Formula; Space group; Case; Theory; Surface energy σ [J m-2]
Al3Zn3Cu4Rh4; P-42m; (110) surface; ML-DFT (r2SCAN); 1.74
Y2GaSi; P21/m; (10-2) surface; ML-DFT (r2SCAN); 1.17